{"compound": "monoclinic La₂In₃Fe", "space_group": "C2/m, monoclinic", "method": "ML-DFT (r2SCAN)", "interband ε2 (1.25 eV)": 29}
{"compound": "tetragonal UZn₄Au₈", "space_group": "I4/mmm, tetragonal", "method": "ML-DFT (r2SCAN)", "interband ε2 (1.25 eV)": 42}
{"compound": "tetragonal Zn₈Ga₅Cu₅Ir₂", "space_group": "P4/mmm, tetragonal", "method": "ML-DFT (r2SCAN)", "interband ε2 (1.25 eV)": 36}
{"compound": "hexagonal LaMg₅SiAg₂Pd", "space_group": "P6̄2m, hexagonal", "method": "ML-DFT (r2SCAN)", "interband ε2 (1.25 eV)": 26}
{"compound": "cubic CaLaSc₂", "space_group": "Fm3̄m, cubic", "method": "ML-DFT (r2SCAN)", "interband ε2 (1.25 eV)": 30}
{"compound": "tetragonal Sr₂Rh₃InSb₄", "space_group": "P4̄m2, tetragonal", "method": "ML-DFT (r2SCAN)", "interband ε2 (1.25 eV)": 17}
{"compound": "cubic ScRuPtSn", "space_group": "F4̄3m, cubic", "method": "ML-DFT (r2SCAN)", "interband ε2 (1.25 eV)": 15}
{"compound": "tetragonal Y₂Pt", "space_group": "P4/nmm, tetragonal", "method": "ML-DFT (r2SCAN)", "interband ε2 (1.25 eV)": 21}